These calculated values have been blurred a little, so none is exact.

Property: energy change on moving the impurity from bulk silicon to the interface; system: Zn in place of Ge or Si at the interface of Ge on Si(111) (1.95×10¹⁴ per cm²); approximate DFT-r2SCAN value: -0.76 eV.
[approximate DFT-HSE06] The metastable (+1/0) defect level below the bottom of the conduction band for a defect pair of Mg substituting for Ga and an As vacancy in zinc-blende gallium arsenide (F-43m) is about 1.14 eV.
In this work, the E_v(Al0.625Ga0.375Sb) - E_v(InAs) for the AlGaSb (Al content 62.5%)–InAs heterointerface, strained to InAs (001) at the approximate HSE06 + spin-orbit coupling level is 0.40 eV.
Approximate PBE0 | La on Al's site next to Y on Al's site in α-Al2O3 (R-3c) (remark: some electrons of La_Al–Y_Al(-2) may be the host's own) | (−1/−2) defect level above the top of the valence band | about 8.11 eV
The approximate r²SCAN with HSE06 band edges functional places the electron Schottky barrier for the BePd–3C-SiC(001) interface (remark: this method failed its lab check) at about 0.6 eV.
The predicted change in n-type Schottky barrier height for the selenium interstitial at site 1 (2 Ti and 4 Si neighbours) in an amorphous Ti0.50Si0.50 contact layer on silicon (sample 11), using approximate r²SCAN (VASP, relaxed), is about 0.00 eV.
What does approximate DFT-HSE06 give for the binding energy for neutral pair from neutral constituents (positive means attraction) of a defect pair of Te at a substitutional site and interstitial N in diamond cubic silicon (Fd-3m)? 1.43 eV.
Our approximate DFT-r2SCAN estimate of the metastable (+2/+1) defect level above the top of the valence band for a defect pair of S substituting for O and S substituting for O in wurtzite zinc oxide (P6_3mc) is about -0.62 eV.
The binding energy for n-type limit, E_F = E_c (positive means attraction) for a defect pair of O at a substitutional site and O at a substitutional site in cubic diamond (carbon), according to approximate DFT-HSE06, is about 3.9 eV.
